Estimated by a model fitted to DFT

Within estimated r2SCAN+rVV10, P-6m2 TaN(10-10) on P42/mnm SnO2(110) (remark: this method failed a lab check: work of separation) is found to have a work of separation of 1.3 J/m².
Within estimated r2SCAN+rVV10, a D03 LaMg3(110)/β-Ba2TiO4(10-1) junction (remark: this method failed a lab check: work of separation) is found to have a work of separation of 1.3 J/m².
Within estimated r2SCAN+rVV10, P-31c Ti6O(0001) on Pmc21 ScAlN2(100) [wurtzite (11-20)] (remark: this method failed a lab check: work of separation) is found to have a work of separation of 3.87 J/m².
Within estimated r2SCAN+rVV10, P63/mmc Ti2InN(0001) on Fm-3m CaTe(100) (remark: this method failed a lab check: work of separation) is found to have a work of separation of 1.4 J/m².
Within estimated r2SCAN+rVV10, an orthorhombic Pd2B(101)/hexagonal Pt2Ge(11-21) junction is found to have a work of separation of 2.87 J/m².
Within estimated r2SCAN+rVV10, a hexagonal Re(0001)/α2-Ti3Al(0001) junction is found to have a work of separation of 5.19 J/m².
Within estimated r2SCAN+rVV10, I4/mmm Y2BiO2(101) on Pm-3m HoHg(100) is found to have a work of separation of 2.26 J/m².
Within estimated r2SCAN+rVV10, a tetragonal LaOF(100)/cubic ZrO2(110) junction is found to have a work of separation of 1.41 J/m².
Within estimated r2SCAN+rVV10, a cubic Cu3Au(100)/hexagonal ZrNi3(10-10) junction is found to have a work of separation of 3.91 J/m².
P-6m2 WN(0001) on P3121 GaPO4(10-10) was studied in estimated r2SCAN+rVV10 (remark: this method failed a lab check: work of separation), where its work of separation equals 1.86 J/m².
a tetragonal Sr4As2O(001)/cubic Tl2PtCl6(111) junction was studied in estimated r2SCAN+rVV10, where its work of separation equals 0.81 J/m².
Fm-3m Co(110) on R-3m NaLuS2(0001) was studied in estimated r2SCAN+rVV10 (remark: this method failed a lab check: work of separation), where its work of separation equals 0.4 J/m².
Within estimated r2SCAN+rVV10, a hexagonal NbSi2(0001)/orthorhombic CaAg(010) junction is found to have a work of separation of 1.81 J/m².
Within estimated r2SCAN+rVV10, P4/mmm CoPt(100) on P63mc AlN(10-10) (remark: this method failed a lab check: work of separation) is found to have a work of separation of 2.14 J/m².
I4/mmm SnF4(001) on I-4 ZnAl2Te4(100) was studied in estimated r2SCAN+rVV10, where its work of separation equals 0.67 J/m².
Within estimated r2SCAN+rVV10, R-3m CuFeO2(01-12) on I-42m Cu2HgSiTe4(001) is found to have a work of separation of 0.7 J/m².
P6/mmm ScB2(11-20) on P6/mmm HfB2(10-11) was studied in estimated r2SCAN+rVV10, where its work of separation equals 3.7 J/m².
Within estimated r2SCAN+rVV10, the pseudobrookite-type Ta3N5(011)–Bi(0001) interface (remark: this method failed its lab check) is found to have a work of separation of 0.64 J/m².
a hexagonal Tc(0001)/trigonal GaAsO4(0001) junction was studied in estimated r2SCAN+rVV10 (remark: this method failed a lab check: work of separation), where its work of separation equals 1.99 J/m².
Within estimated r2SCAN+rVV10, the Ti-terminated 312 MAX-type Ti3SiC2(0001)–Ti(0001) interface (remark: this method has passed no lab check, and failed one on pairs that react) is found to have a work of separation of 4.12 J/m².
a tetragonal Sn(110)/hexagonal AuSn(0001) junction was studied in estimated r2SCAN+rVV10, where its work of separation equals 1.85 J/m².
Within estimated r2SCAN+rVV10, a bcc Ta(100)/trirutile Bi2MgO6(100) junction (remark: this method failed a lab check: work of separation) is found to have a work of separation of 6.18 J/m².
a cubic LuMg(110)/hexagonal NbN(10-10) junction was studied in estimated r2SCAN+rVV10, where its work of separation equals 3.48 J/m².
I4/mcm CuAl2(110) on Pm-3m Ti3AlN(100) was studied in estimated r2SCAN+rVV10, where its work of separation equals 2.64 J/m².
Within estimated r2SCAN+rVV10, a bcc Na(100)/orthorhombic Ni2Ge(100) junction is found to have a work of separation of 1.37 J/m².
Within estimated r2SCAN+rVV10, a cubic SnF3(110)/monoclinic HfS3(001) junction is found to have a work of separation of 0.13 J/m².
a tetragonal PdHg(101)/wurtzite-stannite Cu2MgSiSe4(010) junction was studied in estimated r2SCAN+rVV10 (remark: this method failed a lab check: work of separation), where its work of separation equals 0.78 J/m².
a γ′-Cu3Al(001)/fcc Au(110) junction was studied in estimated r2SCAN+rVV10, where its work of separation equals 3.06 J/m².
a cubic V3Si(100)/orthorhombic Te2SO7(110) junction was studied in estimated r2SCAN+rVV10 (remark: this method failed a lab check: work of separation), where its work of separation equals 2.37 J/m².
Within estimated r2SCAN+rVV10, a cubic OsSi(100)/hexagonal BaNiO3(11-20) junction is found to have a work of separation of 2.66 J/m².
Within estimated r2SCAN+rVV10, a hexagonal Li3As(0001)/trigonal Se(10-10) junction is found to have a work of separation of 0.72 J/m².
Within estimated r2SCAN+rVV10, a chalcopyrite CaGeN2(100)/trigonal BaMg2P2(10-11) junction is found to have a work of separation of 1.33 J/m².